A fitted model's guesses for possibly hypothetical materials.

| formula | symmetry | method | max. e31,f (clamped film) [C m⁻²] |
|---|---|---|---|
| orthorhombic O11Si4VZn | Pna2_1 | ML-r2SCAN+U and HSE06 | 0.135 |